Estimated by a model fitted to DFT

monoclinic HfO2 (P21/c), Cu substituting for Hf next to S replacing an O atom by surrogate HSE06 (remark: shallow levels aren't counted) => ε(+1/-1) above the valence band maximum 2.5 eV